{"compound": "tetragonal Zn-Hf-Pt-Bi compound ZnHfPt2Bi2", "space_group": "I-42d", "method": "ML-DFT-r2SCAN", "remark": "without LO-TO splitting", "highest zone-center phonon [cm-1]": 168}
{"compound": "tetragonal Hf2TiPd4Sb4 (hafnium titanium palladium antimonide)", "space_group": "I-42m", "method": "ML-DFT-r2SCAN", "remark": "without LO-TO splitting", "highest zone-center phonon [cm-1]": 228}
{"compound": "Y3Bi5O12", "space_group": "I-43m", "method": "ML-DFT-r2SCAN", "remark": "without LO-TO splitting", "highest zone-center phonon [cm-1]": 644}
{"compound": "orthorhombic Rb2GaSO4F4", "space_group": "Pnma", "method": "ML-DFT-r2SCAN", "remark": "without LO-TO splitting", "highest zone-center phonon [cm-1]": 1223}
{"compound": "hexagonal SrPtO3 (strontium platinum oxide)", "space_group": "P63mc", "method": "ML-DFT-r2SCAN", "remark": "without LO-TO splitting", "highest zone-center phonon [cm-1]": 641}
{"compound": "orthorhombic C22H40N10O8", "space_group": "Amm2", "method": "ML-DFT-r2SCAN", "remark": "without LO-TO splitting", "highest zone-center phonon [cm-1]": 3456}
{"compound": "monoclinic AgSi6Nb3O20", "space_group": "C2", "method": "ML-DFT-HSE06", "remark": "without LO-TO splitting", "highest zone-center phonon [cm-1]": 1209}
{"compound": "tetragonal Sm2PbO (samarium lead oxide)", "space_group": "P4/nmm", "method": "ML-DFT-r2SCAN", "remark": "without LO-TO splitting", "highest zone-center phonon [cm-1]": 400}
{"compound": "FePO4", "space_group": "Imma", "method": "ML-r2SCAN+U", "remark": "without LO-TO splitting", "highest zone-center phonon [cm-1]": 1161}
{"compound": "rhombohedral GdGaO3 (gadolinium gallium oxide)", "space_group": "R-3c", "method": "ML-DFT-r2SCAN", "remark": "without LO-TO splitting", "highest zone-center phonon [cm-1]": 702}
{"compound": "cubic FeTiTe (iron titanium telluride)", "space_group": "F-43m", "method": "ML-DFT-r2SCAN", "remark": "without LO-TO splitting", "highest zone-center phonon [cm-1]": 269}
{"compound": "orthorhombic ZnFeInO4 (zinc iron indium oxide)", "space_group": "Imma", "method": "ML-r2SCAN+U", "remark": "without LO-TO splitting", "highest zone-center phonon [cm-1]": 640}
{"compound": "rhombohedral KNiAs3O9", "space_group": "R3", "method": "ML-r2SCAN+U", "remark": "without LO-TO splitting", "highest zone-center phonon [cm-1]": 892}
{"compound": "tetragonal CaO2 (calcium oxide)", "space_group": "I4/mmm", "method": "ML-PBE0", "remark": "without LO-TO splitting", "highest zone-center phonon [cm-1]": 955}
{"compound": "cubic KIn(PoO3)2", "space_group": "I4132", "method": "ML-DFT-r2SCAN", "remark": "without LO-TO splitting", "highest zone-center phonon [cm-1]": 666}
{"compound": "tetragonal Pd-Pt compound PdPt4", "space_group": "I4/m", "method": "ML-DFT-r2SCAN", "remark": "without LO-TO splitting", "highest zone-center phonon [cm-1]": 183}